Estimates for ideal, clean interfaces

cubic Ir(110) on top of tetragonal ScVO4(110) / ML-r2SCAN+rVV10 (remark: this method failed a lab check: work of separation) / interface separation energy 1.43 J/m2
P6/mmm NdGa2(10-12) on Pm-3m CsCl(100) / ML-r2SCAN+rVV10 (remark: this method failed a lab check: work of separation) / interface separation energy 0.85 J/m2
I4/mmm La2BiO2(101) on P63/mmc Os(10-11) / ML-r2SCAN+rVV10 / interface separation energy 2.44 J/m2
cubic LuMg(100) on top of hexagonal InN(10-10) / ML-r2SCAN+rVV10 (remark: this method failed a lab check: work of separation) / interface separation energy 4.1 J/m2
Mo(110)/YTaO4(−111) / ML-r2SCAN+rVV10 (remark: this method failed a lab check: a work of adhesion's change between two substrates) / work of interfacial separation per unit area 1.68 J/m2
Cmcm CrB(021) on Fddd TiGe2(010) / ML-r2SCAN+rVV10 / interface separation energy 3.41 J/m2
fcc Al(111) on top of cubic YB12(110) / ML-r2SCAN+rVV10 / interface separation energy 2.48 J/m2
trigonal MgBe2N2(0001) on top of cubic C(110) / ML-r2SCAN+rVV10 / interface separation energy 1.21 J/m2
orthorhombic PdF4(100) on top of tetragonal La2Pd2O5(110) / ML-r2SCAN+rVV10 / interface separation energy 2.75 J/m2
Sr(111) on KBr(110) (rock salt structure) / ML-r2SCAN+rVV10 (remark: this method failed a lab check: a work of adhesion's change between two substrates) / work of interfacial separation per unit area 0.34 J/m2
L21 Co2FeAl(111) on top of cubic MgAg(100) / ML-r2SCAN+rVV10 / interface separation energy 2.96 J/m2
β-Ta2N(10-10) on top of orthorhombic BaSiO3(001) / ML-r2SCAN+rVV10 (remark: this method failed a lab check: work of separation) / interface separation energy 1.15 J/m2
orthorhombic Ir3Si4(100) on top of tetragonal YB4(100) / ML-r2SCAN+rVV10 / interface separation energy 3.08 J/m2
cubic LaZn(110) on top of cubic ScPt3(100) / ML-r2SCAN+rVV10 / interface separation energy 3.89 J/m2
PbFCl-type LaSF(001) on top of rhombohedral KLaTe2(11-20) / ML-r2SCAN+rVV10 / interface separation energy 0.51 J/m2
hexagonal MnBi(10-10) on top of tetragonal Nb5Si3(110) / ML-r2SCAN+rVV10 / interface separation energy 2.21 J/m2
orthorhombic FeP2(001) on top of tetragonal NiF2(110) / ML-r2SCAN+rVV10 / interface separation energy 0.93 J/m2
rhombohedral Bi3Se4(0001) on top of cubic PtAl(111) / ML-r2SCAN+rVV10 / interface separation energy 1.45 J/m2
bcc Ta(110) on top of β-Mn-type Mo3Al2C(100) / ML-r2SCAN+rVV10 / interface separation energy 4.93 J/m2
orthorhombic V2B3(010) on top of bcc Cr(100) / ML-r2SCAN+rVV10 / interface separation energy 6.62 J/m2
tetragonal WSi2(001) on top of tetragonal Cu2HgGeS4(110) / ML-r2SCAN+rVV10 (remark: this method failed a lab check: work of separation) / interface separation energy 1.67 J/m2
tetragonal HfH2(101) on top of cubic LaSn3(110) / ML-r2SCAN+rVV10 / interface separation energy 1.58 J/m2
L12 VRh3(100) on top of cubic TbHg(110) / ML-r2SCAN+rVV10 / interface separation energy 3.54 J/m2
zircon-type NbBO4(100) on top of hexagonal NaO(0001) / ML-r2SCAN+rVV10 / interface separation energy 1.14 J/m2